Q: What does ML-r2SCAN meta-GGA give for Cs<sub>2</sub>NaZn<sub>2</sub>H<sub>7</sub> in P-1?
A: The mean electron mass is 0.71 m_e.

Q: What does ML-r2SCAN meta-GGA give for SrLa2As2N6 in P-1?
A: The mean electron mass is 0.92 m_e.